ML-r2SCAN gives the a-Al₂O₃–crystalline Ta₃Ni interface, with 4.5 interfacial O atoms per nm² (remark: a learned potential made the glass) an unrelaxed Wad of 2.56 J/m2.
ML-HSE06 predicts that orthorhombic Cs₂S₂Se [Cmc2₁, orthorhombic] has an estimated electronic band gap of 2.18 eV.
ML-HSE06 with spin–orbit coupling predicts that an In₀.₆₂₅Al₀.₁₂₅Ga₀.₂₅P/In₀.₄₃₇₅Al₀.₅₆₂₅As₀.₅P₀.₅ heterostructure, (001) orientation, at the in-plane lattice constant of InP (remark: this method failed a lab check) has a CBO (In₀.₄₃₇₅Al₀.₅₆₂₅As₀.₅P₀.₅ − In₀.₆₂₅Al₀.₁₂₅Ga₀.₂₅P) of 0.21 eV.
ML-r2SCAN+rVV10 gives a-B₀.₅₂Si₀.₃₄Hf₀.₁₄O₁.₇₄ (remark: a learned potential made the glass) a per-atom formation energy of -2.85 eV atom⁻¹.
ML-r2SCAN+rVV10 gives the (011̄8) surface plane of rhombohedral Bi₂K₄Mg [R3̄m, rhombohedral] a specific surface energy of 0.26 J/m2.
ML-r2SCAN predicts that triclinic CaO₄Ta [P1̄, triclinic] has an ε∞ of 3.72.
ML-r2SCAN gives a-C₂₅H₄₅Zr₃₀ (density 1.795 g/cm³) (remark: a learned potential made the glass) a static dielectric constant of 14.6.
ML-r2SCAN predicts that a-Si₀.₄₂Al₀.₃₁Te₀.₂₁Mg₀.₀₆O₁.₇₈₅ (remark: a learned potential made the glass) has a static dielectric constant of 7.11.
ML-r2SCAN with HSE06's shift predicts that a-Ge₂₃S₄₀Sb₃₇ (remark: a learned potential made the glass; this method failed a lab check) has an estimated Tauc bandgap Eg of 0.61 eV.
ML-r2SCAN+rVV10 with HSE06 band edges gives the Zn(0001)/1L WSSe (Se side down) contact (remark: this method failed a lab check) a φBn of 0.84 eV.
ML-HSE06 with spin–orbit coupling predicts that an In₀.₄₃₇₅Al₀.₅₆₂₅As₀.₇₅Sb₀.₂₅/In₀.₅Ga₀.₅As heterostructure, (110) orientation, at the in-plane lattice constant of GaAs (remark: this method failed a lab check) has a CBO (In₀.₅Ga₀.₅As − In₀.₄₃₇₅Al₀.₅₆₂₅As₀.₇₅Sb₀.₂₅) of -0.24 eV.
ML-r2SCAN+rVV10 gives the (100) surface of AgBi5Se8 [F-43m] a valence band maximum below the vacuum level of 5.10 eV.
ML-r2SCAN gives cubic C₄Ti₃V [Pm3̄m, cubic] (remark: without LO-TO splitting) a highest Γ-point phonon frequency of 682 1/cm.
ML-r2SCAN+rVV10 predicts that the (001) surface plane of tetragonal CsIn₂SbTe₂ [P4̄m2, tetragonal] has a valence band maximum below the vacuum level of 2.07 eV.
ML-r2SCAN+rVV10 gives a-Si₀.₇₈Ca₀.₂₂OxNy (N/(N+O) = 0.56) (remark: a learned potential made the glass) a per-atom formation energy of -1.97 eV atom⁻¹.
ML-r2SCAN gives the (101̄) surface plane of monoclinic Ca₅GaInMg [C2, monoclinic] a specific surface energy of 0.62 J/m2.
ML-HSE06 predicts that Th3Ta2Nb4N11 [Cm] has an estimated electronic band gap of 0.00 eV.
ML-HSE06+D3 predicts that tetragonal BInS₄Zn [I4̄, tetragonal] has an estimated electronic band gap of 3.37 eV.
ML-r2SCAN+U gives trigonal BaF₆Ni₂ [P3̄1m, trigonal] (remark: without LO-TO splitting) a highest Γ-point phonon frequency of 454 1/cm.
ML-r2SCAN+rVV10 with HSE06 band edges predicts that P4/mbm RbAlF4(001) on P-3m1 ThCu2P2(0001) has a VBO (RbAlF₄ − ThCu₂P₂) of -3.01 eV.
ML-r2SCAN+rVV10 gives the (101̄0) surface plane of hexagonal InMg₂SbTe₂ [P6₃mc, hexagonal] a valence band maximum below the vacuum level of 5.30 eV.
ML-r2SCAN+rVV10 gives a-As₂₃Sb₃₄Se₂₅Sn₁₈ (remark: a learned potential made the glass) a per-atom formation energy of -0.05 eV atom⁻¹.
ML-r2SCAN gives the neutral point defect V_{Cu} in tetragonal Cu₂MgNd₂ [P4/mbm, tetragonal] (Cu-rich) a formation energy of 0.56 eV.
ML-r2SCAN gives the (101) surface of Cu4Au4Zn [I4/mmm] a work function φ of 4.66 eV.
an ML model of the study of a defect (r2SCAN+rVV10, against HSE06's band edges) gives the point defect Sbᵢ in tetragonal ordered Al₀.₇₅Ga₀.₂₅Sb [I4̄2m, tetragonal] (remark: further charges may be stable) an energy of formation of the defect with the Fermi energy at the gap centre, in the growth limit that favours it of 3.31 eV.
ML-r2SCAN predicts that LaPt5 on Cd2SeTe(110) has an interface energy per unit area of 0.42 J/m2.
ML-r2SCAN+U predicts that monoclinic Bi₂Cd₃LaO₁₂SnTi [P2₁/m, monoclinic] has a bulk elastic modulus of 138 GPa.
ML-r2SCAN gives a-La₀.₅₅Si₀.₄₅OxNy (N/(N+O) = 0.1) (remark: a learned potential made the glass) an estimated bandgap with tail states of 3.78 eV.
ML-r2SCAN gives cubic AlCMoY [F4̄3m, cubic] a shear modulus of 65 GPa.
ML-r2SCAN predicts that triclinic CO₄Ti [P1̄, triclinic] has an E_f of -2.28 eV atom⁻¹.
an ML model of a learned potential predicts that a-Al₀.₆Ta₀.₂₃La₀.₁₇O₁.₇₃ has a density of 5.15 g/cm^3.
ML-HSE06 with spin–orbit coupling gives an AlAs₀.₂₅P₀.₇₅/Al₀.₂₅Ga₀.₇₅As₀.₁₈₇₅P₀.₈₁₂₅ heterostructure, (001) orientation, at the in-plane lattice constant of GaAs (remark: this method failed a lab check) a CBO (Al₀.₂₅Ga₀.₇₅As₀.₁₈₇₅P₀.₈₁₂₅ − AlAs₀.₂₅P₀.₇₅) of 0.29 eV.